Estimates for ideal, clean interfaces

Mo3Ga (110) [Pm-3n]/Bi12GeO20 (110) [I23] junction by ML-estimated r2SCAN+rVV10 (remark: this method failed a lab check: work of separation) -> work of separation W_sep 2.68 J/m²
Im-3m Na(110) on 4H SiC(11-20) by ML-estimated r2SCAN+rVV10 (remark: this method failed a lab check: work of separation) -> work of separation W_sep 1.18 J/m²
Mg (0001) bonded to LaAlO3 (10−10) by ML-estimated r2SCAN+rVV10 (remark: this method failed a lab check: a work of adhesion's change between two substrates) -> work of separation W_sep 0.93 J/m²
Im-3m Ta(110) on Pnma TiB(210) by ML-estimated r2SCAN+rVV10 -> work of separation W_sep 4.68 J/m²
Pnnm OsP2(010) on I41/a CaZnF4(101) by ML-estimated r2SCAN+rVV10 -> work of separation W_sep 0.94 J/m²
Pd(111) on Sc-ended ScB2(0001) (aluminium diboride structure) by ML-estimated r2SCAN+rVV10 (remark: this method has passed no lab check, and failed one on pairs that react) -> work of separation W_sep 5 J/m²
TaN (11-20) [P-62m]/Sn (110) [I4_1/amd] junction by ML-estimated r2SCAN+rVV10 -> work of separation W_sep 1.18 J/m²
Fd-3m ZnRh2O4(100) on I-42d CdSnAs2(100) by ML-estimated r2SCAN+rVV10 -> work of separation W_sep 1.95 J/m²
SrHCl (001) [P4/nmm]/FeAs2 (101) [Pnnm] junction by ML-estimated r2SCAN+rVV10 -> work of separation W_sep 0.45 J/m²
DyH2 (111) [Fm-3m]/ZnS (111)B [F-43m] junction by ML-estimated r2SCAN+rVV10 (remark: this method failed a lab check: work of separation) -> work of separation W_sep 1.54 J/m²
BaHI (001) [P4/nmm]/MoS2 (0001) [P6_3/mmc] junction by ML-estimated r2SCAN+rVV10 -> work of separation W_sep 0.19 J/m²
PdAs2 (100) [Pa-3]/Ba2ZrO4 (001) [I4/mmm] junction by ML-estimated r2SCAN+rVV10 (remark: this method failed a lab check: work of separation) -> work of separation W_sep 0.8 J/m²
TiRe (110) [Pm-3m]/Bi (01-15) [R-3m] junction by ML-estimated r2SCAN+rVV10 -> work of separation W_sep 2.61 J/m²
Ti3Ge (110) [I-4]/GeTe (110) [Fm-3m] junction by ML-estimated r2SCAN+rVV10 (remark: this method failed a lab check: work of separation) -> work of separation W_sep 1.83 J/m²
LaPt2 (111) [Fd-3m]/ZrRh3 (111) [Pm-3m] junction by ML-estimated r2SCAN+rVV10 -> work of separation W_sep 3.87 J/m²
Ba2Nb5O9 (001) [P4/mmm]/ZrTe2 (0001) [P-3m1] junction by ML-estimated r2SCAN+rVV10 -> work of separation W_sep 1.12 J/m²
GaAs (111)B [F-43m]/PbBr2 (001) [Pnma] junction by ML-estimated r2SCAN+rVV10 -> work of separation W_sep 0.32 J/m²
V3Sb (111) [Pm-3n]/BAs (111)B [F-43m] junction by ML-estimated r2SCAN+rVV10 (remark: this method failed a lab check: work of separation) -> work of separation W_sep 3.64 J/m²
Fm-3m KCl(100) on Fm-3m GeTe(110) by ML-estimated r2SCAN+rVV10 -> work of separation W_sep 0.22 J/m²
PtSb (10-10) [P6_3/mmc]/RbF (100) [Fm-3m] junction by ML-estimated r2SCAN+rVV10 (remark: this method failed a lab check: work of separation) -> work of separation W_sep 0.23 J/m²
GeO2 (101) [P4_2/mnm]/BN (111)B [F-43m] junction by ML-estimated r2SCAN+rVV10 -> work of separation W_sep 1.99 J/m²
SiO2 (10-10) [P3_221]/C (110) [Fd-3m] junction by ML-estimated r2SCAN+rVV10 -> work of separation W_sep 2.14 J/m²
LuNiSb (110) [F-43m]/Zn2V2O7 (110) [C2/m] junction by ML-estimated r2SCAN+rVV10 -> work of separation W_sep 1.51 J/m²
Co2Si (001) [Pnma]/Li2PdO2 (001) [Immm] junction by ML-estimated r2SCAN+rVV10 (remark: this method failed a lab check: work of separation) -> work of separation W_sep 1.51 J/m²